Within ML-r2SCAN+rVV10, tin dioxide (110) on lithium telluride (111) is found to have an interface dipole of 1.62 eV.